ML estimates for possibly hypothetical materials.

| formula | functional | remark | result |
|---|---|---|---|
| GaSb0.75As0.25/Ga0.6875Al0.3125As interface, strained to GaAs (001) | ML-HSE06+SOC | this method failed a lab check | band offset CBM(Al0.3125Ga0.6875As) − CBM(GaAs0.25Sb0.75) 0.04 eV |
| monolayer arsenene on Y(0001) | ML-r²SCAN+rVV10 with HSE06 band edges | this method failed a lab check | Schottky barrier Φ_n 1.11 eV |